Estimated by a model fitted to DFT

Q: What does estimated r2SCAN give for the +3 state of interstitial Y atoms in ZnTe [F-43m] (zinc-blende)?
A: The hopping barrier for long-range diffusion is 1.33 eV.

Q: What does estimated HSE06 give for In migration by the vacancy mechanism in SiC [P63mc] (4H, on C's site, paired with a vacancy of C, charge -2)?
A: The diffusion barrier is 4.6 eV.

Q: What does estimated r2SCAN give for diffusing Re interstitials in the +1 charge state in C [Fd-3m] (diamond-cubic)?
A: The activation energy for migration is 3.82 eV.

Q: What does ML-estimated r2SCAN give for substitutional Cl on the O sublattice diffusing with a O vacancy [+1] in rock-salt MgO?
A: The rate-limiting migration barrier is 4.78 eV.

Q: What does surrogate HSE06 give for interstitial I atoms in the +1 charge state in tetragonal ZrO2?
A: The migration energy is 1.14 eV.

Q: What does estimated r2SCAN give for interstitial Pd in the 0 charge state in LiTaO3 [R3c] (rhombohedral)?
A: The migration barrier is 0.78 eV.